{"compound": "MgO(100) (Fm3̄m) with an AlNbO₄(201̄) (C2/m) overlayer, coincidence cell 2", "method": "ML-r2SCAN+rVV10", "remark": "this method failed a lab check", "work of interfacial separation [J/m^2]": 0.83}
{"compound": "tetragonal MgSiB₃O₂(101) slab", "space_group": "P4/mmm", "method": "ML-r²SCAN", "γ_surf [J/m^2]": 1.29}
{"compound": "tetragonal Pd₅Ge₃", "space_group": "I4/mcm", "system": "single Ge ↔ Pd site swap, charge: 0", "method": "ML-r²SCAN", "energy cost of swapping two nearby atoms [eV]": 1.41}
{"compound": "bilayer CaBr2", "method": "ML-r2SCAN+rVV10", "remark": "this method failed a lab check", "interlayer separation energy [J/m^2]": 0.173}
{"compound": "orthorhombic ZrFeIr(110) slab", "space_group": "Imma", "method": "ML-r²SCAN", "energy of adsorption of H₂O (r²SCAN meta-GGA) [eV]": -1.02}
{"compound": "rhombohedral germanium", "space_group": "R3̄m", "system": "Ga in dilute solid solution", "method": "ML-r2SCAN+rVV10", "heat of solution ΔH_sol from the pure element [eV]": 0.25}
{"compound": "WSe₂(0001) (P6₃/mmc) with a ZrIr₃(110) (Pm3̄m) overlayer", "method": "ML-r2SCAN+rVV10", "remark": "this method failed a lab check", "work of interfacial separation [J/m^2]": 1.44}
{"compound": "glassy Nb-Ta-Sc-Zr-O (cation ratio Nb:Ta:Sc:Zr = 65:22:8:5)", "method": "ML-r²SCAN", "remark": "a learned potential made the glass", "dielectric constant κ (static)": 21.7}
{"compound": "interface of Ag₀.₅Na₀.₅NbO₃ with KTaO₃ grown on LaScO₃(001)", "method": "an ML model of a dielectric-dependent hybrid with spin–orbit coupling", "remark": "this method failed a lab check", "barrier height for electrons going from Na₀.₅Ag₀.₅NbO₃ to KTaO₃ [eV]": 0.50}
{"compound": "tetragonal Ag₂MgGaTe₄", "space_group": "I4̄", "method": "ML-r2SCAN+rVV10", "plasma energy ħω_p [eV]": 2.30}
{"compound": "monoclinic TiGeO₄", "space_group": "P2/c", "method": "ML-r2SCAN, quasi-harmonic to first order", "mean linear thermal expansion coefficient at 300 K from r2SCAN [10⁻⁶/K]": 6.2}
{"compound": "triclinic Cu₃Si₃B₂", "space_group": "P1", "method": "ML-r²SCAN", "estimated energy band gap [eV]": 0.00}